- Si₂Te₃ [#62], (101) face: ML-r²SCAN electron work function 4.8 eV
- film of TlInSe₂(100) on Ba₃Nb₂O₈(0001): ML-r2SCAN+rVV10 with HSE06 band edges valence band offset of TlInSe₂ with respect to Ba₃Nb₂O₈ 0.4 eV
- Zn4Ga [P213], Ga and Zn on each other's sites, charge: 0: ML-r²SCAN swap energy ΔE_swap for two nearby atoms 0.1 eV
- CsRb₂LuNb₂O₈ [#164]: ML-r²SCAN mh* 5 mₑ
- fcc Al, dilute Zn impurity: ML-r²SCAN solution energy E_sol (elemental solute reference) 0.2 eV
- PdCu₃ contact to Ge(110): ML-r²SCAN interfacial energy per unit area (γ_int) 0.5 J/m²
- ZrO₂ with a Rh metal gate: ML-r²SCAN (remark: a learned potential made the glass; this method failed a lab check) EWF 4.8 eV
- VRu [#221]: ML-r²SCAN mean linear CTE at 300 K 8 10⁻⁶/K
- BaMgPt2O6 [P-31m], (2-1-11) surface, from the bulk band edges: ML-r²SCAN ionisation energy 5.7 eV
- 2L-InOBr: ML-r2SCAN+rVV10 (remark: this method failed a lab check) interlayer separation energy 0.21 J/m²
- (ZrO₂)₀.₉₃₆(Al₂O₃)₀.₀₆₄ glass: ML-r2SCAN+rVV10 (remark: a learned potential made the glass) modulus of elasticity in tension 142 GPa
- Fr₂AgS₄ [#12]: ML-r2SCAN+rVV10 conduction-band effective mass 1.4 mₑ
- Ca₂Ga₂SiO₆(OH)₂ [#121]: ML-r²SCAN high-frequency dielectric constant ε∞ (r2SCAN) 2.9
- Ir₃Ge₇(110) grown on ZnO(112̄0): ML-r2SCAN+rVV10 (remark: this method failed a lab check) work of interfacial separation 1.4 J/m²
- ZnTi₆Te₃S₂ [#12]: ML-r²SCAN unscreened plasma frequency 2.0 eV
- Ba₃CaCd₂N₄ [#139], (100) face: ML-r²SCAN E_surf 0.5 J/m²
- interface of AgNbO₃ with Sr₀.₅Pb₀.₅Sn₀.₇₅Ge₀.₂₅O₃, coherently strained to (001)-oriented SrTiO₃: an ML model of a dielectric-dependent hybrid with spin–orbit coupling (remark: this method failed a lab check) conduction band offset of Sr₀.₅Pb₀.₅Sn₀.₇₅Ge₀.₂₅O₃ with respect to AgNbO₃ 0.6 eV
- interface of InP₁₋ₓSbₓ (x = 0.4375) with InₓAl₁₋ₓAs (x = 0.875), coherently strained to (110)-oriented CdS₀.₆₂₅Te₀.₃₇₅: ML-HSE06 with spin–orbit coupling (remark: this method failed a lab check) valence band offset of InP₀.₅₆₂₅Sb₀.₄₃₇₅ with respect to In₀.₈₇₅Al₀.₁₂₅As 0.3 eV
- Bi₂Te₂S [#166], Bi-site Mg (Mg(Bi)): ML-r2SCAN+rVV10 with HSE06 band edges (remark: further charges may be stable) E(0/-) - E_VBM 0.0 eV
- pyrite-type RuSe₂, at 300 K: ML-r²SCAN lattice thermal conductivity κ_pure of isotopically pure material 25 W m-1 K-1
- Rb₃Zr₂P₅S₁₈ [#9]: ML-r2SCAN+rVV10 conduction-band effective mass 5 mₑ
- Ag₂Rh₅GaB₂ [#127]: ML-r²SCAN (remark: without LO-TO splitting) highest-frequency Γ mode without LO–TO splitting 519 1/cm
- K₃AcF₆ [#14], (102̄) face: ML-r²SCAN E_surf 0.3 J/m²
- LaBN₂ [#7]: ML-r2SCAN+rVV10 ΔHf -1.6 eV per atom